Estimated by a model fitted to DFT

At the ML-predicted r2SCAN+rVV10 level, a NbRu(111) (P4/mmm)/PbTe(110) (Fm-3m) junction (remark: this method failed a lab check: work of separation) shows an ideal work of separation (W_sep) of 2.22 J/m2.
At the ML-predicted r2SCAN+rVV10 level, an YPd3(100) (Pm-3m)/BaS(100) (Fm-3m) junction (remark: this method failed a lab check: work of separation) shows an ideal work of separation (W_sep) of 1.21 J/m2.
At the ML-predicted r2SCAN+rVV10 level, a LaPb3(111) (Pm-3m)/RhTe(10-11) (P6_3/mmc) junction shows an ideal work of separation (W_sep) of 1.76 J/m2.
At the ML-predicted r2SCAN+rVV10 level, a LaMg(111) (Pm-3m)/Cr3C2(001) (Pnma) junction shows an ideal work of separation (W_sep) of 2.65 J/m2.
At the ML-predicted r2SCAN+rVV10 level, a VRh3(111) (Pm-3m)/LaPt2(111) (Fd-3m) junction shows an ideal work of separation (W_sep) of 3.72 J/m2.
According to ML-predicted r2SCAN+rVV10, a Pa(110) (I4/mmm)/BAs(110) (F-43m) junction (remark: this method failed a lab check: work of separation) has an ideal work of separation (W_sep) of 3.2 J/m2.
According to ML-predicted r2SCAN+rVV10, Pd(001) on corundum-structured In2O3(11−20) (remark: this method failed a lab check: a work of adhesion's change between two substrates) has a separation work of 1.65 J/m2.
At the ML-predicted r2SCAN+rVV10 level, R-3m Ge4As2Te7(0001) on Fm-3m RbH(100) shows an ideal work of separation (W_sep) of 0.24 J/m2.